| Formula | Symmetry | Case | Theory | Remark | Result |
|---|---|---|---|---|---|
| LaIrAuSn2 | P4/nmm | - | ML-r²SCAN | - | estimated band-gap energy 0.00 eV |
| Cmc21 SrBi2Ta2O9(100) on Pm-3m ScF3(100) | - | - | ML-r2SCAN+rVV10 with HSE06 band edges | - | valence band step from ScF3 to SrBi2Ta2O9 2.67 eV |
| LiZnN (110)/Bi2O2S (021) junction | - | - | ML-r2SCAN+rVV10 | this method failed a lab check | work of separation per unit area 1.15 J/m² |
| VInCa2O6 | Pnc2 | temperature: 300 K | ML-r²SCAN | - | phonon thermal conductivity of the isotopically pure crystal 2.90 W/m-K |
| Tm4La6O15 | C2/c | - | ML-r²SCAN | - | electronic part of the relative permittivity at the r²SCAN level 4.12 |
| Ag3RuS8 | P2/m | (100) surface | ML-r2SCAN+rVV10 | - | work function Φ 5.32 eV |
| KNbO3/K0.5Ag0.5Nb0.75Sb0.25O3 on KTa0.25Nb0.75O3(001) | - | - | an ML model of a dielectric-dependent hybrid + spin-orbit coupling | this method failed a lab check | valence band step from K0.5Ag0.5Nb0.75Sb0.25O3 to KNbO3 -0.03 eV |
| PdNi2Co8Sb4 | I-42m | - | ML-r²SCAN | - | bare plasma frequency ωpl 3.60 eV |
| TiS2/HfSe2 monolayer junction | - | - | ML-r2SCAN+rVV10 | - | work per unit area to rigidly separate the interface 0.24 J/m² |
| Na2ThPOsF8 | P42/m | - | ML-r²SCAN | - | static εr 8.9 |
| Sb8P8PdPt7S32 | P-1 | - | ML-r²SCAN | - | electron effective mass m* 1.75 m_0 |
| Pt3LaCa2 (10-12) | P63/mmc | - | ML-r²SCAN | - | work function Φ 2.83 eV |